Values estimated by a neural network for materials that may not exist (not first-principles results)

Calculations on Rb2CdPo (space group Fm-3m) with ML-r²SCAN+rVV10 shifted to the HSE06 gap yield a theoretical maximum power conversion efficiency of a 0.5 μm thick solar cell from direct absorption of 21.2 %.

Calculations on Ba4PdPtI2 (space group P2/m) with ML-r²SCAN+rVV10 yield a density ρ of 5.91 g/cm^3.